Machine-learning estimates for real and hypothetical materials (not calculations):

At the ML-r2SCAN+rVV10 with HSE06 band edges level, Fm-3m Li2O(111) on Fm-3m Xe(111), fit 3 shows a conduction band offset E$_c$(Li$_2$O) − E$_c$(Xe) of 2.85 eV. At the ML-r2SCAN+rVV10 level, Ag3VSe2S2 (space group Pmn21) shows a volume per atom of 23.8 Å³ per atom. At the ML-r2SCAN level, the (0001) surface plane of NiRhBi$_2$ (space group P-3m1) shows a mean of the two principal surface stresses (tension positive) of 1.92 N/m. According to ML-r2SCAN+rVV10, Sr$_8$Bi$_5$Te (space group I-4) has a predicted band gap including spin-orbit coupling of 0.00 eV. According to ML-r2SCAN, SrDy$_2$Rh$_2$Pb$_2$Au$_7$ (space group Amm2) has a lowest plasmon frequency of 11.5 eV. At the ML-r2SCAN+rVV10 level, C$_{10}$H$_6$Cl$_2$As$_2$S$_2$ (space group P-1) shows a dE_g/dP of -117 meV/GPa. At the ML-r2SCAN+U level, AgZnNi$_2$F$_8$ (space group C2/m) shows a dE_g/dP of -6 meV/GPa. At the ML-r2SCAN level, ScTaO$_4$ (space group Cmmm) shows an elastic constant C$_{33}$ of 464 GPa. According to ML-r2SCAN shifted to the HSE06 gap, Rb$_2$BaMnH$_6$ (space group I-4) has a RI (long-wavelength limit) of 1.75. According to ML-r2SCAN, Au$_5$AgP (space group P4/mmm) has a volume per atom of 17.9 Å³ per atom. According to ML-r2SCAN+rVV10 shifted to the HSE06 gap, Cs$_2$K$_3$NaCl$_6$ (space group C2/m) has a double refraction for 589 nm light of 0.0032. At the ML-r2SCAN level, ScHf$_3$N$_2$ (space group P-3m1) shows an elastic constant C$_{44}$ of 51.1 GPa. At the ML-r2SCAN+rVV10 shifted to the HSE06 gap level, LiPaSb2Se7 (space group P-1) shows a RI (long-wavelength limit) of 3.14. According to ML-HSE06, Sr6SSe5 (space group C2/m) has a birefringence Δn of 0.000. According to ML-r2SCAN, Ra6GeO8 (space group F-43m) has a predicted minimum direct band gap of 1.84 eV. According to ML-r2SCAN, RhPtCuAg (space group F-43m) has a reflectance at 650 nm of 67.7 %. At the ML-r2SCAN+rVV10 level, cubic TiRu(110)/orthorhombic HfGe$_2$(010) shows a contact potential difference (CPD) of -0.03 eV. According to ML-r2SCAN, Na$_3$Sr$_3$Sn$_7$Pt$_3$Au$_2$ (space group C2/m) has a lowest plasmon frequency of 11.7 eV. According to ML-r2SCAN, AsPdRu3Rh2 (space group Cmm2) has an ε″(633 nm) of 39.2. At the ML-r2SCAN level, Pd$_2$Cu$_3$AlP$_4$ (space group P-4m2) shows a reflectance at 650 nm of 45.8 %. According to ML-r2SCAN+SOC, Mg$_9$In$_2$C$_4$Br$_2$Cl$_6$ (space group P1) has a VB spin splitting of 0.35 meV. At the ML-r2SCAN level, Zr$_2$TaTe$_6$ (space group C2/m) shows a DOS at the Fermi level of 0.417 per eV per atom. At the ML-r2SCAN+SOC level, I$_3$Br (space group P-1) shows a r2SCAN gap with SOC of 1.39 eV. According to ML-LDA, LaGa9Al2 (space group I41/amd) has a net spin moment of 0.000 μB per atom.